A fitted model's guesses:

formula	symmetry	system	method	remark	result
CdSe(000-1) covered by LaSe	-	-	ML-DFT-r2SCAN	-	interface energy -0.57 J/m²
Sn3Al/SiO2 interface	-	-	ML-DFT-r2SCAN	a learned potential made the glass; this method failed a lab check	effective work function 4.12 eV
cubic cesium nickel fluoride (CsNiF3)	Pm-3m	(110) facet, from the bulk band edges	ML-DFT-HSE06	-	ionization potential 8.79 eV
amorphous 69.8HfO2-26SiO2-4.2La2O3 (mol%)	-	-	ML-r2SCAN with HSE06's shift	a learned potential made the glass; this method failed a lab check	predicted Tauc gap 5.75 eV
trigonal La3CuO5 (10-10)	P3m1	-	ML-DFT-r2SCAN	-	surface energy 0.80 J/m2
cubic molybdenum (Mo)	Im-3m	Ge at infinite dilution	ML-DFT-r2SCAN	-	heat of solution from its element -0.04 eV
tetragonal LiPtCrO4	P4122	-	ML-r2SCAN+U	-	bulk modulus 140 GPa
monoclinic LiAsSe2	P21/c	-	ML-DFT-r2SCAN	without LO-TO splitting	highest zone-center phonon 314 cm-1
LaNi3 on InAlAs2(001)	-	-	ML-DFT-r2SCAN	-	interface energy -1.00 J/m²
tetragonal Y4B4O11	P4/nmm	-	ML-DFT-r2SCAN	-	shear modulus 82 GPa
monoclinic Mn7Ge3O14	P21	neutral v_O, O-rich	ML-DFT-r2SCAN	-	formation energy 3.05 eV
Y3Pd3Zn2	P-62m	-	ML-DFT-r2SCAN	-	plasma frequency 3.61 eV